Output of a DFT surrogate for real and hypothetical materials (not first-principles results)

Zr4TaGe3 (space group I4/mcm)
functional: ML-DFT-r2SCAN
interband contribution to ε2 at 5 eV: 10.9

Sr2Pd4Ga3Al (space group P-4m2)
functional: ML-DFT-r2SCAN
interband contribution to ε2 at 5 eV: 4.74

AsNi7S12 (space group Im-3, #204)
functional: ML-r2SCAN+U
interband contribution to ε2 at 5 eV: 5.57

Sc4Nb3S2 (space group C2/m, #12)
functional: ML-DFT-r2SCAN
interband contribution to ε2 at 5 eV: 7.90

Cu2WSc3 (space group P4mm, #99)
functional: ML-DFT-r2SCAN
interband contribution to ε2 at 5 eV: 8.8

In2AuSc3 (space group P4/mmm, #123)
functional: ML-DFT-r2SCAN
interband contribution to ε2 at 5 eV: 10.5

Zn2Cu4Sr3 (space group C2/m, #12)
functional: ML-DFT-r2SCAN
interband contribution to ε2 at 5 eV: 2.82

Rh6Pd17In6Al7Sc9Zr2 (space group Cmm2, #35)
functional: ML-DFT-r2SCAN
interband contribution to ε2 at 5 eV: 8.49